| crystal | theory | VBO (film relative to the substrate) [eV] |
|---|---|---|
| P-3m1 La<sub>2</sub>O<sub>2</sub>S(0001)/P-4m2 InGaP<sub>2</sub>(112) [zincblende (110)] heterostructure | ML-r²SCAN+rVV10 with HSE06 band edges | -1.6 |